Approximate values from a learned model for materials that may not exist (not first-principles results):

ML-r2SCAN+D3 run on Ga₁₇Si₂₃Se₄₀Te₂₀ glass (remark: a learned potential made the glass) finished: predicted gap without tail states = 1.74 eV
ML-HSE06 run on Ge₁₃Ga₁₂S₇₅ glass (remark: a learned potential made the glass) finished: predicted gap without tail states = 2.62 eV
ML-r2SCAN run on amorphous Sr53S40Mg7 oxide (remark: a learned potential made the glass) finished: predicted E_g including tail states = 4.03 eV
ML-HSE06 run on 45.7SiO₂–34.8MgO–8.7Al₂O₃–10.9TiO₂ glass (mol%) (remark: a learned potential made the glass) finished: predicted E_g including tail states = 4.63 eV
ML-r2SCAN run on amorphous Si39Mg37Al24 oxide (remark: a learned potential made the glass) finished: predicted E_g including tail states = 4.21 eV
ML-r2SCAN+D3 run on Ge₁₈As₈S₅₄Te₂₀ glass (remark: a learned potential made the glass) finished: predicted gap without tail states = 1.73 eV
ML-r2SCAN+D3 run on Si₁₈Sb₅Se₄₂S₃₅ glass (remark: a learned potential made the glass) finished: predicted gap without tail states = 2.00 eV
ML-HSE06 run on Ge₁₇As₁₅Si₂₂Se₄₀S₆ glass (remark: a learned potential made the glass) finished: predicted gap without tail states = 2.15 eV